Output of a DFT surrogate for possibly hypothetical materials (not simulated directly).

Hf$_{24.8}$Al$_{9.6}$Si$_{5.6}$O$_{30}$N$_{30}$ glass by ML-r2SCAN with HSE06's shift (remark: a learned potential made the glass; this method failed a lab check) → estimated Tauc gap 3.61 eV
Li(110)/GaN(10$\bar{1}$0) (wurtzite type) interface by ML-r2SCAN+rVV10 (remark: this method failed a lab check) → work of interfacial separation per unit area 1.91 J/m²
In$_{0.625}$Ga$_{0.375}$As$_{0.9375}$Sb$_{0.0625}$/Al$_{0.125}$Ga$_{0.875}$As heterojunction, (001) orientation, at the in-plane lattice constant of GaAs by ML-HSE06 + SOC (remark: this method failed a lab check) → E$_{v}$(In$_{0.625}$Ga$_{0.375}$As$_{0.9375}$Sb$_{0.0625}$) - E$_{v}$(Al$_{0.125}$Ga$_{0.875}$As) 0.41 eV
In (space group I4/mmm), dilute Pd solute by ML-DFT (r2SCAN) → solution energy relative to the elemental solute -0.47 eV
Rb$_{3}$Li$_{3}$UO$_{6}$ (space group R$\bar{3}$m) by ML-DFT (r2SCAN) → high-frequency dielectric constant ε$_{∞}$ 3.16
HgSc₄N₄ (space group P6̄m2) by ML-DFT (r2SCAN) → estimated energy gap 0.00 eV
ordered Mg$_{0.2}$Cd$_{0.8}$S (space group I$\bar{4}$) by ML-DFT (r2SCAN) → estimated energy gap 2.02 eV
NiPt2S3 (space group I-4m2) by ML-r2SCAN+rVV10 → m$_{h}$* 1.08 m_e